- 4H-SiC–amorphous N$_{0.6}$Ge$_{0.4}$O$_{2.3}$ interface: ML-r2SCAN with hybrid band edges (remark: a learned potential made the glass; this method failed a lab check) conduction band step from 4H-SiC to N$_{0.6}$Ge$_{0.4}$O$_{2.3}$ 1.58 eV